Approximate values: calculated results with some random noise added.

At the approximate HSE06 level, the complex binding energy (neutral defects, energy cost of separating the pair) for the (H(i) + Na(Sn)) complex in α-SnO (#129) is 0.97 eV.
For the energy of transfer from bulk Si0.75Ge0.25 to bulk silicon for Br as an interstitial at the interface of Si on Si0.75Ge0.25(001) (1.66×10¹⁴ per cm²) (remark: the alloy is an ordered stand-in), the approximate HSE06 value is about 0.09 eV.
Based on approximate r2SCAN+rVV10 with HSE06 band edges, the valence band lineup (InSe measured from HfSSe) for HfSSe on InSe (remark: this method failed a lab check: barrier for holes) is estimated at about -0.82 eV.
Approximate r2SCAN puts the migration energy along [0 0 1] for migration of the Nb(Ge)–Vac(Ge) pair in rutile GeO2 (charge state -3) at about 4.5 eV.
